# Machine-learning estimates for real and hypothetical materials (not first-principles results)

Task: estimate the ML-r2SCAN+U result for TeSc6O12 (R-3).
Answer: effective mass of conduction electrons within the a–b plane 2.8 m₀

Q: What does ML-r2SCAN+U give for Ca$_{3}$MgCoO$_{6}$ (C2/c, #15)?
A: The crystal density is 3.9 g cm⁻³.

Q: What does ML-r2SCAN+U give for the (111) surface of Ni2TiO4 (Pbam)?
A: The estimated energy gap at the surface is 1.9 eV.

Task: estimate the ML-r²SCAN result for SrSiP$_{2}$ (P2$_{1}$2$_{1}$2$_{1}$, #19).
Answer: thin-film piezo coefficient e31f (max.) 0.8 C/m²

Task: estimate the ML-r2SCAN+rVV10 shifted to the HSE06 gap result for C$_{8}$Cl$_{7}$NO$_{6}$ (P2$_{1}$/m, #11).
Answer: ideal solar cell efficiency for a 0.5 μm thick absorber with direct absorption only 1 %

Task: estimate the ML-r2SCAN+rVV10 result for La$_{2}$O$_{3}$(01-11) (P-3m1) on SiO$_{2}$(101) (P4$_{1}$2$_{1}$2).
Answer: shortest interfacial contact distance 1.6 angstrom

Q: What does ML-r²SCAN give for Fe$_{2}$Au$_{4}$ZnAl (R-3m, #166)?
A: The estimated band gap with SOC is 0.0 eV.

Q: What does ML-r2SCAN+rVV10 give for CdHgIBr$_{6}$ (P1, #1)?
A: The crystal density is 5.0 g cm⁻³.

Task: estimate the ML-r²SCAN result for Hf$_{2}$MnCo$_{2}$CuNi$_{2}$ (P3m1, #156).
Answer: reflectivity (550 nm) 53 %

Task: estimate the ML-r²SCAN result for Sr$_{2}$MgLa (P4/mmm, #123).
Answer: CIELAB lightness 81

Q: What does ML-r²SCAN give for C8H9CoNO6 (P-1)?
A: The mean vibrational frequency is 1065 cm^-1.

Q: What does ML-r2SCAN shifted to the HSE06 gap give for β-Lu$_{2}$Si$_{2}$O$_{7}$?
A: The lowest photon energy with direct absorption coefficient α$_{dir}$ ≥ 1 μm⁻¹ is 6.9 eV.

Q: What does ML-r²SCAN give for MgNi$_{3}$Ga$_{2}$ (P6$_{3}$/mmc, #194)?
A: The unsigned degree of spin polarisation at E$_{F}$ is 2 %.

Task: estimate the ML-r2SCAN+rVV10 result for LaBiIn$_{2}$Te$_{4}$ (P2/m, #10).
Answer: crystal density 6.5 g cm⁻³

Q: What does ML-r²SCAN give for Rb$_{2}$MgHgF$_{6}$ (Fm-3m, #225)?
A: The splitting of the top two valence bands is 0.00 eV.

Q: What does ML-r2SCAN+rVV10 and r2SCAN give for InPSe3S (P21)?
A: The position of the strongest infrared absorption band is 485 cm^-1.

Task: estimate the ML-r²SCAN result for Ac2SbTe (R-3m).
Answer: N(E$_{F}$) 0.43 per eV per atom

Q: What does ML-r2SCAN shifted to the HSE06 gap give for YCdVO$_{5}$ (Pna2$_{1}$, #33)?
A: The refractive index at 589 nm is 2.1.

Q: What does ML-r²SCAN give for F$_{6}$Fr$_{2}$Th (P6$_{3}$mc, No. 186)?
A: The phonon free energy at 600 K is -177 meV atom⁻¹.

Q: What does ML-r2SCAN+U give for CaNiPt$_{3}$O$_{8}$ (R-3m, #166) (at 300 K)?
A: The κ$_{L}$,c is 5 W m-1 K-1.

Task: estimate the ML-r²SCAN result for LaScMn$_{2}$Co$_{2}$Ir$_{2}$Pd$_{2}$ (P-62m, #189).
Answer: bare Drude plasma energy 3.0 eV

Q: What does ML-r²SCAN give for NiIr$_{5}$Ga$_{4}$ (P4/mmm, #123)?
A: The plasmonic quality factor −ε$_{1}$/ε$_{2}$ at 633 nm is 0.0.

Task: estimate the ML-r²SCAN result for AgGeIBrF (P-1, #2) (at 300 K).
Answer: median free path ℓ of the phonons that carry heat 6 nm

Task: estimate the ML-r2SCAN+rVV10 with HSE06 band edges result for Im-3m Ra(110) on I4/mmm Sr3Ti2O7(001), fit 2 (remark: this method failed a lab check).
Answer: φ$_{Bp}$ 3.2 eV